Estimates from a network trained on simulations:

Calculations on the GaAs₁₋ₓSbₓ (x = 0.3125)/AlP heterojunction, coherently strained to (110)-oriented InP with ML-HSE06+SOC (remark: this method failed a lab check) yield a band offset CBM(AlP) − CBM(GaAs₀.₆₈₇₅Sb₀.₃₁₂₅) of 0.02 eV.